Machine-learning estimates:

| formula | symmetry | functional | remark | result |
|---|---|---|---|---|
| Hf2NI2 | P-3c1 | ML-r²SCAN+rVV10 | - | estimated energy band gap 0.0 eV |
| In0.25Al0.75As0.3125Sb0.6875/AlSb heterojunction, coherently strained to (001)-oriented InAs | - | ML-HSE06+SOC | this method failed a lab check | conduction band step from In0.25Al0.75As0.3125Sb0.6875 to AlSb 0.0 eV |
| Al0.0625Ga0.9375As0.1875Sb0.8125/In0.1875Al0.75Ga0.0625As0.5Sb0.5 heterojunction, coherently strained to (001)-oriented GaAs | - | ML-HSE06+SOC | this method failed a lab check | valence band step from In0.1875Al0.75Ga0.0625As0.5Sb0.5 to Al0.0625Ga0.9375As0.1875Sb0.8125 0.6 eV |
| Ge2Ta2O12S | Cc | ML-HSE06 | - | estimated energy band gap 5.8 eV |